Estimates, from a fitted model

Columns: ML-estimated zero-frequency dielectric constant; ML-estimated volume per atom [Å³ per atom]; ML-estimated coefficient of thermal expansion [10⁻⁶/K]
Sc₂CoBi₂S₇ | 29.8 21.8 11.8
TaAlB4CO12 | 6.6 12.29 4.9
BaZrNb₂O₈ | 72 14.18 6.3
F | 2.82 15.15 44.1
Rb₅H₃Te₅O₁₄ | 9.0 17.80 29.2
LiNdGeS₄ | 12.9 22.0 13.0
K₃Dy₂Br₉ | 7.7 34.1 30.5
KNdNb₂O₇ | 52 14.35 11.2
Eu3YNb3O12 | 24.6 13.32 8.3
PbTi₀.₂Sn₀.₈O₃ | 131 13.72 8.6
MgCdTiSe₄ | 17.8 24.7 10.6
Ba₀.₈Ca₀.₂Ag₁.₇₅P₂ | 18.8 22.1 16.2
Nb₂SnO₂F₈ | 25.6 14.15 15.8
monoclinic ErCd₄B₃O₁₀ [Cm, no. 8] | 11.6 11.80 7.9
SrSn(GeO₃)₃ | 8.7 14.20 3.2
BaFe₃P₃O₁₃ | 10.7 12.80 7.9